These calculated values have been blurred a little, so none is exact

formula & symmetry & case & method & remark & result \\
\hline
wurtzite GaN & - & complex of substitutional S on the N sublattice and a F_i interstitial & approximate HSE06 & F_i can rearrange into a lower defect & binding energy (positive if they attract) (between neutral defects) 3.14 eV \\
zinc-blende ZnSe & - & V_Se vacancy next to the Se vacancy & approximate HSE06 & - & binding energy (positive if they attract) (Fermi level at the valence band's top) -1.62 eV \\
polar orthorhombic HfO2 & - & single H interstitial as a nearest neighbour of Mg on the Hf sublattice & approximate HSE06 & the host may rearrange around Mg_Hf–H_i(+2); a lower state of Mg_Hf–H_i(+2) may be missing; the host may rearrange around Mg_Hf(+1) & complex binding energy, Mg_Hf(+1) + H_i(+1) → Mg_Hf–H_i(+2) 0.19 eV \\
zinc-blende GaAs & - & single As vacancy next to the B-on-Ga substitution & approximate HSE06 & B_Ga–v_As can rearrange into a lower defect; v_As can rearrange into a lower defect & binding energy (positive if they attract) (between neutral defects) -0.25 eV \\
diamond cubic Si & - & Ni atom at an interstitial site beside S on the Si site & approximate HSE06 & - & energy lowering upon pairing, S_Si(+2) + Ni_i(0) → S_Si–Ni_i(+2) 0.02 eV \\
Hf0.5Zr0.5O2 in hafnia's polar orthorhombic form, with Hf and Zr in alternate (001) planes & - & nearest-neighbour pair of Ti on the Hf sublattice and Y at a site normally held by Hf & approximate HSE06 & - & binding energy (positive if they attract) (Ti_Hf(0) + Y_Hf(-1) → Ti_Hf–Y_Hf(-1)) -0.28 eV \\
C & Fd-3m & complex of the C vacancy and a missing C atom & approximate HSE06 & - & complex binding energy for total charge +2 3.47 eV \\
4H-SiC & P63mc & extra, interstitial N atom paired with an extra, interstitial N atom & approximate HSE06 & N_i can rearrange into a lower defect & reaction energy gain for N_i(0) + N_i(0) → N_i–N_i(0) 2.6 eV \\
beta-Ga2O3 & C2/m & substitutional Hf on the Ga site in the first coordination shell of the Hf_Ga substitutional defect & approximate HSE06 & - & binding energy, neutral complex from neutral partners -0.08 eV \\
monoclinic ZrO2 & - & nearest-neighbour pair of a single Ge atom replacing Zr and Y at a site normally held by Zr & approximate HSE06 & - & stabilization energy of the pair in Ge_Zr(0) + Y_Zr(-1) → Ge_Zr–Y_Zr(-1) 0.16 eV \\
alpha-Al2O3 & R-3c & N on O's site next to a vacancy of O & approximate HSE06 & - & binding energy of the pair in charge state -1 0.48 eV \\
h-BN & P63/mmc & Al_B-B_N pair & approximate HSE06 & B_N(+1) may not be converged & complex binding energy for total charge +2 2.29 eV \\
sinoite (Si2N2O) & - & C substituting for N adjacent to a single O vacancy & approximate HSE06 & - & association energy for C_N(0) + v_O(0) → C_N–v_O(0) 0.23 eV \\
crystalline InGaZnO4, with Ga and Zn ordered in rows & - & first-neighbour pair formed by the Sn-on-In substitution and O at an interstitial site & approximate HSE06 & Sn_In–O_i(-1) is lower with its parts further apart & reaction energy gain for Sn_In(+1) + O_i(-2) → Sn_In–O_i(-1) 0.32 eV \\
wurtzite AlN & - & V_Al vacancy beside a Zn_Al substitution & approximate HSE06 & Zn_Al–v_Al can rearrange into a lower defect; v_Al can rearrange into a lower defect & energy gain upon Zn_Al(-1) + v_Al(-1) → Zn_Al–v_Al(-2) -0.17 eV \\
germanium & - & extra, interstitial O atom beside Sb on the Ge site & approximate HSE06 & - & binding energy for E_F pinned at the valence band's top -0.23 eV \\
bulk 2H-MoS2 & - & substitutional Ti on the Mo sublattice beside Se at a S site & approximate HSE06 & - & binding energy for E_F pinned at mid-gap -0.29 eV \\
wurtzite ZnO & P63mc & S substituting for O with substitutional Li on the Zn site as its nearest neighbour & approximate HSE06 & a level of Li_Zn(0) may be missing; Li_Zn probably holds its hole too weakly here & neutral complex dissociation energy 0.83 eV \\
alpha-quartz GeO2 & P3121 & oxygen vacancy beside aluminum on the germanium site & approximate HSE06 & a lower state of Al_Ge–v_O(+2) may be missing & complex binding energy, Al_Ge(0) + v_O(+2) → Al_Ge–v_O(+2) 0.46 eV \\
α-quartz SiO2 & - & Sn_Si substitutional defect adjacent to N on the O sublattice & approximate HSE06 & - & pair binding energy for a Fermi level at mid-gap 0.28 eV \\
wurtzite BeO & - & Li on Be's site next to Li on Be's site & approximate HSE06 & - & binding energy for all-neutral constituents 0.69 eV \\
CaF2 & Fm-3m & F_i interstitial beside a Na atom occupying a Ca site & approximate HSE06 & - & energy released by the reaction Na_Ca(-1) + F_i(0) → Na_Ca–F_i(-1) -0.33 eV \\